Properties predicted by machine learning for materials that may not exist (not first-principles results):

With ML-GGA-PBEsol, we obtain for Mg4In5Cu2 (space group Immm) an elastic shear modulus of 18.3 GPa.

With ML-r²SCAN+rVV10 with HSE06 band edges, we obtain for Pbca ZnSb(100) on Fm-3m PbS(100) a valence band lineup (ZnSb measured from PbS) of 0.10 eV.

With ML-r²SCAN+rVV10, we obtain for LaMg4Al5Te10 (space group P1) a formation enthalpy of -0.77 eV per atom.

Calculations on crystalline Ti3Ir on amorphous ZrO2 with 4.5 O/nm² between them with ML-r²SCAN (remark: a learned potential made the glass) yield an unrelaxed work of separation of 4.56 J/m².

Calculations on Y5Zr4Pd15 (space group Pmmn) with ML-r²SCAN yield a plasma frequency ωp of 2.67 eV.

With ML-r²SCAN+rVV10, we obtain for Cs2CeI2Cl4 (space group I4/mmm) a hole mass of 1.86 m0.

Calculations on amorphous Ag29Se20Te51 with ML-r²SCAN+rVV10 (remark: a learned potential made the glass) yield a Young's modulus (Y) of 31.0 GPa.

With ML-r²SCAN, we obtain for La2Mg4Zr5N10 (space group C2/m) an estimated bandgap energy of 0.00 eV.

With ML-GGA-PBEsol, we obtain for Nb5HPt2B6 (space group P2) a bulk resistivity at room temperature of 45.2 μΩ cm.

Calculations on MgFe5O8 (space group Cm) with ML-HSE06 yield an ion-clamped dielectric constant of 5.45.

Calculations on P63mc CdSe(0001)A on R-3 Ba2BiSbO6(10-14) with ML-r²SCAN+rVV10 (remark: this method failed a lab check) yield an interfacial work of separation of 0.72 J/m².

With ML-r²SCAN+rVV10, we obtain for amorphous Si59Ca41 oxynitride with 20% N (remark: a learned potential made the glass) a density ρ of 2.82 g/cm3.

With ML-HSE06, we obtain for Y3ScGa12S24 (space group R3) an estimated bandgap energy of 2.96 eV.

With ML-r²SCAN, we obtain for a (11-20) slab of MgZn2-type ErRe2 a surface energy of 2.51 J/m².

Calculations on amorphous As51S10Se39 with ML-r²SCAN with HSE06's shift (remark: a learned potential made the glass; this method failed a lab check) yield an estimated Tauc bandgap Eg of 1.47 eV.

With ML-r²SCAN on a learned potential's paths, we obtain for Mg vacancy migration in PrPdMg3 (space group I4mm) (path: the easiest) a migration barrier of 0.41 eV.